Predictions of a model fitted to DFT for known or invented materials (not simulated directly):

| formula | space group | system | theory | remark | result |
|---|---|---|---|---|---|
| orthorhombic Be2SiO4 (beryllium silicate) | Pnma, no. 62 | point defect Ga(Si) | ML-r²SCAN with HSE06 band edges | further charges may be stable | trap level Et − Ev (0/-) 2.17 eV |
| tetragonal CoCaN2 | I-42d, no. 122 | - | ML-r2SCAN meta-GGA | - | G 36.2 GPa |
| Y8Nb4MoW3O24 | P21/c | - | ML-r²SCAN+U | - | incompressibility 187 GPa |
| triclinic GaGe2SbTe6 | P1, no. 1 | - | ML-r²SCAN+rVV10 | - | average electron effective mass 0.44 m₀ |
| Cd4Te2SeS | I-42m | (103) surface | ML-r²SCAN+rVV10 | - | surface formation energy 0.49 J/m2 |
| rhombohedral GaPd6Ca3B2 | R-3m, no. 166 | Pd diffusion via vacancies, path: the easiest | ML-r²SCAN on a learned potential's paths | - | migration energy barrier 1.37 eV |
| KBH4 | P42/nmc | Ge on B's site | ML-r²SCAN with HSE06 band edges | further charges may be stable | trap level Et − Ev (0/-) 5.24 eV |
| rhombohedral LuBS3 | R-3c, no. 167 | - | an ML model of an optimally tuned hybrid with spin-orbit coupling | - | estimated band gap 3.85 eV |
| SiGeOxNy glass (Si:Ge = 89:11, O:N = 45:55) | - | - | ML-r²SCAN with HSE06's shift | a learned potential made the glass; this method failed a lab check | estimated optical band gap Eg from the Tauc plot 4.53 eV |
| Nb0.53Y0.21As0.07Se0.19 glass | - | - | ML-r²SCAN+rVV10 | a learned potential made the glass | material density 6.61 g/cm³ |
| B0.38Ta0.29La0.26Si0.07O1.825 glass | - | - | ML-r2SCAN meta-GGA | a learned potential made the glass | low-frequency dielectric constant 13.2 |
| Ra3Ti2Sn3O12 | R-3m | - | ML-r²SCAN+U | - | effective mass (holes) 1.87 m₀ |
| cubic TlSb2 | Fd-3m, no. 227 | (110) slab | ML-r2SCAN meta-GGA | - | surface formation energy 0.27 J/m2 |
| YSc2Zr2N5 | R-3m | - | ML-r²SCAN+D4 | - | incompressibility 225 GPa |
| I41/amd ScVO4(110) on top of Cmc21 Rb2S3(010) | - | - | ML-r²SCAN+rVV10 | this method failed a lab check | work of interfacial separation 0.52 J/m2 |
| Pd2B on InP(110) | - | - | ML-r²SCAN with HSE06 band edges | this method failed a lab check | n-type Schottky barrier 0.35 eV |
| monoclinic In2Sr3O6 | P21/c, no. 14 | - | ML-r2SCAN meta-GGA | - | G 41.2 GPa |
| monoclinic Mg2Si2As3P | C2, no. 5 | point defect Al(Mg) | ML-r²SCAN with HSE06 band edges | further charges may be stable | trap level Et − Ev (+/0) 1.80 eV |
| WIr3 on Ge(001) | - | - | ML-r2SCAN meta-GGA | - | γ_int 1.10 J/m2 |
| P4/nmm WO3(001) on a Pca21 Bi2MoO6(120) substrate | - | - | ML-r²SCAN+rVV10 with HSE06 band edges | - | VBM of the film relative to the substrate -1.08 eV |
| tetragonal In2SiTe | I-42d, no. 122 | point defect Sn(In) | an ML model of the study of a defect (r²SCAN, against HSE06's band edges) | further charges may be stable | mid-gap defect formation energy in the most favourable chemical-potential limit 0.55 eV |
| H-terminated diamond(110)–PdBi2 interface | - | - | ML-r2SCAN meta-GGA | - | γ_int -0.33 J/m2 |
| rhombohedral KCs7At7Br21 | R-3m, no. 166 | - | ML-r²SCAN+rVV10 | - | average electron effective mass 0.70 m₀ |
| monolayer MoSe2 on Hf(0001) | - | - | ML-r²SCAN+rVV10 | - | unrelaxed work of separation W_sep 2.11 J/m2 |
| trigonal CaLi7As | P3m1, no. 156 | (0001) slab | ML-RPBE | - | energy of nitrogen adsorption with the revised Perdew–Burke–Ernzerhof (RPBE) functional -1.25 eV |
| cubic Sr3GeO4 | Pa-3, no. 205 | (210) slab | ML-r2SCAN meta-GGA | - | IP 3.31 eV |
| P63mc AlN(10-10) on Fm-3m ZrO2(111), fit 2 | - | - | ML-r²SCAN+rVV10 with HSE06 band edges | - | VBM of the film relative to the substrate 1.12 eV |
| orthorhombic BiSbS3 | Pnma, no. 62 | - | ML-r2SCAN meta-GGA | - | effective mass (holes) 1.40 m₀ |
| triclinic Co4FeInScMg | P-1, no. 2 | - | ML-r2SCAN meta-GGA | - | intraband plasma frequency 3.46 eV |
| tetragonal CSnO4 | I41md, No. 109 | Nd substituting for Sn | ML-HSE06 hybrid DFT | further charges may be stable; 4f levels left out | trap level Et − Ev (+/0) 0.28 eV |
| hexagonal NbS4I | P-6m2, no. 187 | (21-31) slab | ML-r²SCAN+rVV10 | - | IP 5.36 eV |
| Pd(111) on Sc-ended ScB2(11−21) (aluminium diboride structure) | - | - | ML-r²SCAN+rVV10 | this method failed a lab check | work of separation (WoS) 3.64 J/m2 |